These calculated values have been blurred a little, so none is exact.

Density functional theory with approximate r²SCAN+rVV10 with HSE06 band edges puts the barrier height Φ_Bp for the hexagonal YB2(10-10)/orthorhombic Sr2Sn(001) interface (remark: this method failed a lab check: a barrier's change between two metals on one substrate) at -0.1 eV.
In the approximate r²SCAN+rVV10 with HSE06 band edges description of the NaCl-type ThGe(100)/cubic MgS(100) interface (remark: this method failed a lab check: a barrier's change between two metals on one substrate), the barrier height Φ_Bp is about 2.33 eV.
In this work, the barrier height Φ_Bp for the hexagonal Ti5Si3(10-10)/zinc-blende ZnTe(110) interface (remark: this method failed a lab check: a barrier's change between two metals on one substrate) at the approximate r²SCAN+rVV10 with HSE06 band edges level is about 1.11 eV.
The barrier height Φ_Bp obtained with approximate r²SCAN with HSE06 band edges for CdTe(110) covered by TiAl (remark: this method failed a lab check: a barrier's change between two contacts on one III–V crystal; this method failed a lab check: a barrier's change between two nitrides or other such compounds on Si or Ge) is 1.25 eV.
The approximate r²SCAN+rVV10 with HSE06 band edges prediction for the barrier height Φ_Bp of the tetragonal MnIr(110)/cubic LaN(100) interface (remark: this method failed a lab check: a barrier's change between two metals on one substrate) is 1.1 eV.
For 4H-SiC(0001) covered by HfGe (remark: this method failed its lab check), we find the approximate r²SCAN with HSE06 band edges barrier height Φ_Bp to be 2.4 eV.
The approximate r²SCAN+rVV10 with HSE06 band edges value of the barrier height Φ_Bp for the trigonal Ta2C(01-11)/rhombohedral CuAlO2(01-12) interface (remark: this method failed a lab check: a barrier's change between two metals on one substrate) is about 2.04 eV.
The approximate r²SCAN+rVV10 with HSE06 band edges prediction for the barrier height Φ_Bp of the marcasite-type CuSe2(001)/trigonal CaZn2P2(10-11) interface (remark: this method failed a lab check: a barrier's change between two metals on one substrate) is about 0.16 eV.
For reference, the approximate r²SCAN with HSE06 band edges barrier height Φ_Bp for ZnO(000-1) covered by Hf5Sn3 (remark: this method failed its lab check) is about 2.1 eV.
Estimated barrier height Φ_Bp for diamond(100) covered by ScNi2Ga (remark: this method failed its lab check) (approximate r²SCAN with HSE06 band edges): 1.20 eV.
The approximate r²SCAN with HSE06 band edges barrier height Φ_Bp for GaAs(110) covered by Ca (remark: this method failed a lab check: a barrier's change between two contacts on one III–V crystal; this method failed a lab check: a barrier's change between two nitrides or other such compounds on Si or Ge) is about 0.7 eV.
Approximate r²SCAN+rVV10 with HSE06 band edges | the B2 YAg(110)/SiO2(110) (I-42d) interface (remark: this method failed a lab check: a barrier's change between two metals on one substrate) | barrier height Φ_Bp | 5.8 eV
Estimated barrier height Φ_Bp for Ru on AlGaSb2(001) (remark: this method failed a lab check: a barrier's change between two contacts on one III–V crystal; this method failed a lab check: a barrier's change between two nitrides or other such compounds on Si or Ge) (approximate r²SCAN with HSE06 band edges): 0.29 eV.
Going by approximate r²SCAN+rVV10 with HSE06 band edges, the barrier height Φ_Bp for the tetragonal MoO2(100)/monoclinic Y2Si2O7(110) interface (remark: this method failed a lab check: a barrier's change between two metals on one substrate) should be 4.0 eV.
Going by approximate r²SCAN with HSE06 band edges, the barrier height Φ_Bp for a Ca3Ru gate electrode on a-HfO2 (remark: a learned potential made the glass; doubtful) should be about 4.32 eV.
If approximate r²SCAN with HSE06 band edges is used for Si(111) covered by NiSi (remark: this method failed its lab check), the resulting barrier height Φ_Bp is about 0.3 eV.
For reference, the approximate r²SCAN+rVV10 with HSE06 band edges barrier height Φ_Bp for the hexagonal PtSb(10-10)/rhombohedral AlF3(11-20) interface (remark: this method failed a lab check: a barrier's change between two metals on one substrate) is about 8.0 eV.
